Machine-learning estimates for known or invented materials (not first-principles results):

Within ML-DFT (r2SCAN), the Ti2Ga–SiGe (110) interface is found to have an interfacial energy γ of 0.38 J/m2.
the HfGa2–Cd2SeTe (001) interface was studied in ML-DFT (r2SCAN), where its interfacial energy γ equals 0.51 J/m2.
Zr2Co on Ge(001) was studied in ML-DFT (r2SCAN), where its interfacial energy γ equals -0.51 J/m2.
the ScB12–BeTe (001) interface was studied in ML-DFT (r2SCAN), where its interfacial energy γ equals 1.51 J/m2.